{"formula": "InSe(0001) (P-6m2)/cubic HfO2(111) junction", "xc": "ML-r²SCAN+rVV10 with HSE06 band edges", "VBM of the film relative to the substrate [eV]": 2.13}
{"formula": "monoclinic Bi2Se3O10(110)/monoclinic ZrSe3(001) junction", "xc": "ML-r²SCAN+rVV10 with HSE06 band edges", "VBM of the film relative to the substrate [eV]": -2.07}
{"formula": "tetragonal LiOH(001)/orthorhombic K2S3(010) junction", "xc": "ML-r²SCAN+rVV10 with HSE06 band edges", "VBM of the film relative to the substrate [eV]": -2.67}
{"formula": "orthorhombic LaYO3(001)/trigonal SnS2(0001) junction", "xc": "ML-r²SCAN+rVV10 with HSE06 band edges", "VBM of the film relative to the substrate [eV]": 0.79}
{"formula": "rhombohedral NaBiO3(0001)/orthorhombic LaAsTe(001) junction", "xc": "ML-r²SCAN+rVV10 with HSE06 band edges", "VBM of the film relative to the substrate [eV]": -3.40}
{"formula": "orthorhombic Sb2S3(100)/tetragonal CdGeAs2(100) junction", "xc": "ML-r²SCAN+rVV10 with HSE06 band edges", "VBM of the film relative to the substrate [eV]": -1.15}
{"formula": "orthorhombic PbZrO3(011)/orthorhombic InSbS3(001) junction", "xc": "ML-r²SCAN+rVV10 with HSE06 band edges", "VBM of the film relative to the substrate [eV]": -0.42}
{"formula": "HfO2(010) (Pbca)/cubic PtP2(100) junction", "xc": "ML-r²SCAN+rVV10 with HSE06 band edges", "VBM of the film relative to the substrate [eV]": -3.64}
{"formula": "F-43m ZnTe(110) on C2/c Y2SiO5(11-1)", "xc": "ML-r²SCAN+rVV10 with HSE06 band edges", "VBM of the film relative to the substrate [eV]": 2.92}
{"formula": "hexagonal BaAgP(0001)/hexagonal AlN(10-10) junction", "xc": "ML-r²SCAN+rVV10 with HSE06 band edges", "VBM of the film relative to the substrate [eV]": 4.15}
{"formula": "tetragonal SrHCl(001)/cubic Si(100) junction", "xc": "ML-r²SCAN+rVV10 with HSE06 band edges", "VBM of the film relative to the substrate [eV]": -2.24}
{"formula": "orthorhombic YScO3(001)/tetragonal ZnGa2S4(100) junction, coincidence cell 2", "xc": "ML-r²SCAN+rVV10 with HSE06 band edges", "VBM of the film relative to the substrate [eV]": -0.49}
{"formula": "cubic BeS(110)/tetragonal MgF2(101) junction", "xc": "ML-r²SCAN+rVV10 with HSE06 band edges", "VBM of the film relative to the substrate [eV]": 4.63}
{"formula": "I-42d AgInS2(110) on Fm-3m RbI(100)", "xc": "ML-r²SCAN+rVV10 with HSE06 band edges", "VBM of the film relative to the substrate [eV]": 0.95}
{"formula": "tetragonal ZnAl2Te4(100)/cubic C(100) junction", "xc": "ML-r²SCAN+rVV10 with HSE06 band edges", "VBM of the film relative to the substrate [eV]": 0.74}
{"formula": "rhombohedral Bi2Se3(0001)/rhombohedral Ba2NF(10-14) junction", "xc": "ML-r²SCAN+rVV10 with HSE06 band edges", "VBM of the film relative to the substrate [eV]": -0.57}